Estimated by a model fitted to DFT

Calculations on the Cu–H complex (Cuᵢ–Hᵢ) in m-hafnium dioxide with ML-predicted DFT-HSE06 yield a binding energy of the complex (positive = bound) for Cuᵢ⁺ + Hᵢ⁺ -> (Cuᵢ–Hᵢ)²⁺ of 0.02 eV.

With ML-estimated DFT-HSE06, we obtain for Al on C's site next to As on Si's site in 4H-SiC (P63mc) a binding energy of the complex (positive = bound) for Al_C⁻ + As_Si⁺ -> (Al_C–As_Si)⁰ of 1.18 eV.

Calculations on C on Al's site next to interstitial Mn in α-Al2O3 (R-3c) with ML-predicted DFT-HSE06 yield a binding energy of the complex (positive = bound) for C_Al³⁻ + Mnᵢ⁻ -> (C_Al–Mnᵢ)⁴⁻ of 3.55 eV.

Calculations on the N–C complex (N_O–Cᵢ) in quartz (silicon dioxide) (P3₂21, No. 154) with surrogate DFT-HSE06 yield a binding energy of the complex (positive = bound) for Fermi energy at the valence band edge of 1.37 eV.

With surrogate DFT-HSE06, we obtain for a substitutional Se atom next to the vanadium interstitial in silicon-I a binding energy of the complex (positive = bound) for neutral pair from neutral constituents of 1.23 eV.